Calculated results with some random noise added

According to approximate HSE06, a nearest-neighbor pair of a Mg_Si substitution and a Ge_Si substitution in 4H-SiC has an energy of the +1/0 transition above the valence band top of 0.54 eV.
According to approximate HSE06, a complex of substitutional La on the Hf sublattice and Zr replacing a Hf atom in HfO2 (Pca21) has a thermodynamic charge transition level (0/-1) from the valence band of 0.85 eV.
According to approximate HSE06, the C_O-Ge_Al pair in α-Al2O3 (remark: C_O–Ge_Al(+4) may not be converged; C_O–Ge_Al(+3) has rearranged away from the named sites; the host may rearrange around C_O–Ge_Al(+4)) has a thermodynamic +4/+3 level above the valence band of 1.58 eV.
At the approximate HSE06 level, Mg on Zr's site in monoclinic ZrO2 shows a position of the 0/-2 level above the VBM of 1.13 eV.